Values estimated by a neural network.

## monoclinic CaSiO3 (No. 15), interstitial hydrogen (H_i)
an ML model of the study of a defect (r2SCAN, against HSE06's band edges, with one trapped carrier's self-interaction removed) results
remark: further charges may be stable
defect formation enthalpy at mid-gap EF under the growth conditions most favourable to the defect: 1.10 eV

## monoclinic ScMoO4Cl (No. 12), oxygen-site vacancy (V_O), growth conditions giving the lowest defect formation energy
ML-r2SCAN with HSE06 band edges results
remark: further charges may be stable
formation energy ΔEf with the Fermi level at the center of the bandgap: 1.17 eV

## monoclinic Cu6Zn3Sn3Se4S8 (No. 8), manganese dopant on a copper site (Mn_Cu)
an ML model of the study of a defect (r2SCAN, against HSE06's band edges) results
remark: further charges may be stable
defect formation enthalpy at mid-gap EF under the growth conditions most favourable to the defect: 0.31 eV

## monoclinic Ca2(SO4)(OH)2 (No. 15), interstitial hydrogen (H_i), growth conditions giving the lowest defect formation energy
ML-r2SCAN with HSE06 band edges results
remark: further charges may be stable
formation energy ΔEf with the Fermi level at the center of the bandgap: 1.67 eV

## trigonal K2SnF6 (No. 164), fluorine-site vacancy (V_F), growth conditions giving the lowest defect formation energy
ML-r2SCAN with HSE06 band edges results
remark: further charges may be stable
formation energy ΔEf with the Fermi level at the center of the bandgap: 0.00 eV

## triclinic Mg2V2O7 (No. 2), manganese dopant on a vanadium site (Mn_V), growth conditions giving the lowest defect formation energy
ML-r2SCAN with HSE06 band edges results
remark: further charges may be stable
formation energy ΔEf with the Fermi level at the center of the bandgap: 1.57 eV

## monoclinic MgSr(CO3)2 (No. 11), strontium antisite on the magnesium site (Sr_Mg), growth conditions giving the lowest defect formation energy
ML-r2SCAN with HSE06 band edges results
remark: further charges may be stable
formation energy ΔEf with the Fermi level at the center of the bandgap: 1.45 eV

## tetragonal Al2SiTe (No. 122), magnesium dopant on an aluminum site (Mg_Al), growth conditions giving the lowest defect formation energy
ML-r2SCAN+rVV10 with HSE06 band edges results
remark: further charges may be stable
formation energy ΔEf with the Fermi level at the center of the bandgap: 1.51 eV

## SiS2 (P-3m1), interstitial Ag
an ML model of the study of a defect (r2SCAN+rVV10, against HSE06's band edges) results
remark: further charges may be stable
defect formation enthalpy at mid-gap EF under the growth conditions most favourable to the defect: 0.55 eV

## monoclinic RuSbTe (No. 14), nickel dopant on a tellurium site (Ni_Te), growth conditions giving the lowest defect formation energy
ML-r2SCAN with HSE06 band edges results
remark: further charges may be stable
formation energy ΔEf with the Fermi level at the center of the bandgap: 2.34 eV

## cubic La3YO6 (No. 206), calcium dopant on an yttrium site (Ca_Y), growth conditions giving the lowest defect formation energy
ML-r2SCAN with HSE06 band edges results
remark: further charges may be stable
formation energy ΔEf with the Fermi level at the center of the bandgap: 0.26 eV